Surrogate-model predictions

Formula & Method & Remark & Result \\
\hline
P6/mmm CoSn(10-10) on P4/mmm K2PdCl4(111) & surrogate r2SCAN+rVV10 & this method failed a lab check: work of separation & work of separation per unit area 1.12 J/m^2 \\
Os (0001)/Re-terminated ReB$_{2}$ (0001) (rhenium diboride type) interface & surrogate r2SCAN+rVV10 & this method has passed no lab check, and failed one on pairs that react & interface separation energy 6.7 J/m^2 \\
VNi$_{3}$ (112) (I4/mmm)/SrCO$_{3}$ (100) (Pnma) interface & surrogate r2SCAN+rVV10 & this method failed a lab check: work of separation & work of separation per unit area 1.01 J/m^2 \\
Pnna GeAsSe(001) on P4/nmm Ba2OTe(001) & surrogate r2SCAN+rVV10 & - & work of separation per unit area 0.37 J/m^2 \\
TaRu (101) (P4/mmm)/MoTe$_{2}$ (001) (P2$_{1}$/m) interface & surrogate r2SCAN+rVV10 & - & work of separation per unit area 1.62 J/m^2 \\
Pt$_{2}$Si$_{3}$ (0001) (P6$_{3}$/mmc)/SiO$_{2}$ (001) (P4$_{1}$2$_{1}$2) interface & surrogate r2SCAN+rVV10 & this method failed a lab check: work of separation & work of separation per unit area 2.03 J/m^2 \\
Pd (001)/OsO$_{2}$ (110) (rutile type) interface & surrogate r2SCAN+rVV10 & this method has passed no lab check, and failed one on pairs that react & interface separation energy 2.06 J/m^2 \\
AgScSe$_{2}$ (10$\bar{1}$0) (P$\bar{3}$m1)/LuPO$_{4}$ (100) (I4$_{1}$/amd) interface & surrogate r2SCAN+rVV10 & - & work of separation per unit area 0.47 J/m^2 \\